Machine-learning estimates, not calculations

ML-HSE06 predicts that a Ta atom occupying an In site next to an extra, interstitial Cu atom in bixbyite In2O3 in Ia-3 has a binding energy of the +4 complex of -1.33 eV.
estimated HSE06 predicts that the Cr_i-Li_i complex in theta-Al2O3 has an energy released by the reaction Cr_i(+2) + Li_i(+1) → Cr_i–Li_i(+3) of -0.87 eV.
ML-HSE06 gives the N_O-V_Si complex in orthorhombic Si2N2O (remark: shallow levels aren't counted) a transition level above valence band (+2/+1) of 1.21 eV.
estimated HSE06 gives the Hf_Si-V_O complex in zircon (ZrSiO4) a defect-pair binding energy for Hf_Si(0) + v_O(0) → Hf_Si–v_O(0) of 0.24 eV.
ML-HSE06 gives a complex of Ge at an Al site and Si at a La site in rhombohedral LaAlO3 in R-3c (remark: shallow levels aren't counted) a (0/-1) level measured from the valence band maximum of 4.86 eV.
ML-predicted HSE06 predicts that the Al_Zr substitutional defect immediately neighbouring P substituting for O in monoclinic ZrO2 has an association energy for Al_Zr(0) + P_O(+7) → Al_Zr–P_O(+7) of 2.66 eV.
ML-estimated HSE06 gives the 1NN complex of one Y atom in place of a host Sn atom with substitutional Hf on the Sn site in rutile SnO2 in P42/mnm a charge-conserving binding energy for Hf_Sn(0) + Y_Sn(+1) → Hf_Sn–Y_Sn(+1) of 0.47 eV.
ML-predicted HSE06 gives O on C's site next to interstitial Cl in C in Fd-3m (remark: shallow levels aren't counted) a (0/-1) level measured from the valence band maximum of 3.28 eV.
surrogate HSE06 predicts that one Al atom in place of a host Hf atom and the N_i defect side by side in monoclinic HfO2 in P21/c (remark: shallow levels aren't counted) has a +2/+1 thermodynamic level (from VBM) of 1.72 eV.
ML-estimated HSE06 gives a nearest-neighbor pair of O on the N site and Al replacing a Si atom in β-Si3N4 a binding energy evaluated at mid-gap of 1.3 eV.
ML-estimated HSE06 predicts that a nearest-neighbor pair of a Cr interstitial and Se replacing a Si atom in silicon has a binding energy of the +1 complex of 0.87 eV.
ML-estimated HSE06 predicts that Zr at a W site paired with a W vacancy in tungstenite (WS2) in P63/mmc (remark: shallow levels aren't counted) has a transition level above valence band (-2/-3) of 1.29 eV.
ML-HSE06 predicts that O on C's site next to Sn on Si's site in 3C-SiC in F-43m (remark: shallow levels aren't counted) has a +1/0 charge-state transition energy above the VBM of 1.85 eV.
ML-estimated HSE06 predicts that a nearest-neighbor pair of a phosphorus atom occupying an yttrium site and niobium substituting for yttrium in cubic Y2O3 in Ia-3 has a pair binding energy for a Fermi level at the conduction band's bottom of 1.06 eV.
surrogate HSE06 gives an aluminum atom occupying a tungsten site paired with an extra, interstitial hydrogen atom in 2H-WSe2 a binding energy (positive if they attract) (between neutral defects) of 1.74 eV.
surrogate HSE06 predicts that Zn replacing a Be atom beside a W atom occupying a Be site in wurtzite BeO in P63mc has a binding energy of the pair in charge state +3 of -0.07 eV.
surrogate HSE06 predicts that the O_Zn-S_O complex in crystalline InGaZnO4, with Ga and Zn ordered in rows has an association energy for O_Zn(-2) + S_O(0) → O_Zn–S_O(-2) of 1.67 eV.
ML-estimated HSE06 predicts that Fe on Ga's site next to Mg on Ga's site in zinc-blende GaAs (remark: shallow levels aren't counted) has a ε(0/-1) − E_V of 0.15 eV.
ML-estimated HSE06 predicts that Y on Ga's site next to interstitial Cu in zinc-blende GaP has a stabilization energy of the pair in Y_Ga(0) + Cu_i(+1) → Y_Ga–Cu_i(+1) of 0.23 eV.
ML-predicted HSE06 gives a single Cu interstitial immediately neighbouring Nb on the Ga sublattice in wurtzite GaN in P63mc (remark: shallow levels aren't counted) a +2/+1 thermodynamic level (from VBM) of 1.97 eV.
surrogate HSE06 gives a nearest-neighbor pair of a lithium atom at an interstitial site and interstitial carbon in bixbyite Sc2O3 (remark: shallow levels aren't counted) a transition level below conduction band (+5/+3) of 3.55 eV.
surrogate hybrid DFT (HSE06) predicts that a Ga substitutional paired with the vanadium interstitial in Ge has a binding energy (neutral defects, positive means attraction) of 1.18 eV.
ML-r2SCAN gives Ru_Ni + V_Ni complex in fcc Ni an activation energy for migration of 1.41 eV.
ML-estimated r2SCAN predicts that W-site F with an adjacent W vacancy in bcc W has a migration barrier of 1.61 eV.